Surrogate-model predictions:

NaBr(100)/KCuO₂(110) junction
functional: ML-r2SCAN+rVV10 with HSE06 band edges
Ev(NaBr) - Ev(KCuO₂): -0.66 eV

AuIn₂MgYb₂SO₇ in R3m, No. 160
functional: ML-DFT (r2SCAN)
predicted Eg: 0.00 eV

RuAs in Pm3̄m, No. 221
functional: ML-DFT (r2SCAN)
plasma energy: 5.85 eV

CdSeTe (Te content 68.75%)/ZnCdTe (Zn content 18.75%) heterostructure grown on CdTe(001)
functional: ML-HSE06 with spin–orbit coupling
remark: this method failed a lab check
Ev(CdSe₀.₃₁₂₅Te₀.₆₈₇₅) - Ev(Zn₀.₁₈₇₅Cd₀.₈₁₂₅Te): -0.10 eV

BiAg₄VSr₂S₈ in P1̄, No. 2
functional: ML-DFT (r2SCAN)
remark: without LO-TO splitting
highest-frequency Γ mode without LO–TO splitting: 410 1/cm

ZnGa₂O₄(110)/Ru₅Si₃(010) junction, fit 2
functional: ML-r2SCAN+rVV10
remark: this method failed a lab check
W_sep: 2.11 J m-2

CoSi₂(111)/BiOI monolayer contact
functional: ML-r2SCAN+rVV10
unrelaxed work of adhesion: 0.28 J m-2

(Yb,Ge)Ox-inserted amorphous SiO₂/HfO₂ (inserted cations: 75% Yb, 25% Ge)
functional: ML-DFT (r2SCAN)
remark: a learned potential made the glass; this method failed a lab check; the HfO2 is largely crystalline
ΔVth: -0.212 V

orthorhombic TiLa₂O₅
functional: ML-hybrid DFT (HSE06)
electronic part of the relative permittivity (εel): 3.98

Cd4Te3Se in R3m, at 300 K
functional: ML-r2SCAN+rVV10
lattice thermal conductivity without isotope scattering: 3.4 W m-1 K-1

amorphous Ni77B23 oxynitride with 30% N
functional: ML-r2SCAN+rVV10
remark: a learned potential made the glass
mass density: 4.75 g/cm3

RhYN₂ in R3̄m, No. 166
functional: ML-DFT (r2SCAN)
static relative permittivity: 28.0

Ac4InTe3 in R-3m
functional: ML-r2SCAN+rVV10
predicted Eg: 0.00 eV

GeSeTe in P2₁/c, No. 14, N substitutional on Te (N_Te)
functional: ML-hybrid DFT (HSE06)
remark: further charges may be stable
acceptor level (0/1−) above Ev: 0.34 eV

ZnGe in Pnma, No. 62
functional: ML-DFT (r2SCAN)
E_f: 0.13 eV per atom

TaLaRaBaO₆ in Pca2₁, No. 29
functional: ML-r2SCAN, with HSE06's ε∞
static relative permittivity: 36.5

glassy Ge₁₀Sb₃₃Si₁₅Te₄₂
functional: ML-r2SCAN+rVV10
remark: a learned potential made the glass
formation energy relative to the pure elements: 0.07 eV per atom

osmium in platinum at 750 K
functional: ML-DFT (r2SCAN)
segregation free energy at grain boundaries (ΔF_seg): 0.02 eV

Fm-3m LaSb(100) on R-3m GeSb2Te4(0001)
functional: ML-r2SCAN+rVV10 with HSE06 band edges
remark: this method failed a lab check
barrier height ΦBn: -0.12 eV

BaSbSe₂S in P2₁/c, No. 14, (100) surface plane
functional: ML-DFT (r2SCAN)
E_surf: 0.24 J m-2

Zn₃Au₉Sc in C2/m, No. 12
functional: ML-DFT (r2SCAN)
plasma energy: 5.14 eV

BaHfB₂O₆ in R3̄c, No. 167, Si substitutional on B (Si_B), growth conditions giving the lowest defect formation energy
functional: ML-r2SCAN with HSE06 band edges
remark: further charges may be stable
formation energy for EF in the middle of the band gap: 1.60 eV

Ag₃Nb/a-Al₂O₃ stack
functional: ML-DFT (r2SCAN)
remark: a learned potential made the glass
unrelaxed W_sep: 0.61 J m-2

AlNbBa₅S₃O₅ in R3, No. 146
functional: ML-DFT (r2SCAN)
predicted Eg: 0.87 eV

OsK₂OCl₅ in Pnma, No. 62
functional: ML-hybrid DFT (HSE06)
predicted Eg: 2.46 eV

MgGeO₃ in Cmcm, No. 63, interstitial H atom (Hᵢ)
functional: an ML model of the study of a defect (r2SCAN, against HSE06's band edges)
remark: further charges may be stable
defect formation energy at mid-gap under the most favorable growth conditions: 0.58 eV

Ir(001) on Pd2Si(10−11) (Fe2P structure)
functional: ML-r2SCAN+rVV10
remark: this method failed a lab check
W_sep: 3.88 J m-2

amorphous Ta73Ba14Al13 oxide
functional: ML-r2SCAN+rVV10
remark: a learned potential made the glass
elastic modulus: 82 GPa

ZnPd₁₁Ni₄ in I4/mmm, No. 139
functional: ML-DFT (r2SCAN)
shear modulus: 62 GPa

In(101)/LaYO₃(100) junction
functional: ML-r2SCAN+rVV10
remark: this method failed a lab check
W_sep: 0.82 J m-2

RhCoLu in P4/mmm, No. 123, (210) surface plane
functional: ML-DFT (r2SCAN)
WF: 3.70 eV

InTe(111) contact on MgTe₂(100)
functional: ML-r2SCAN+rVV10 with HSE06 band edges
remark: this method failed a lab check
barrier height ΦBn: 0.88 eV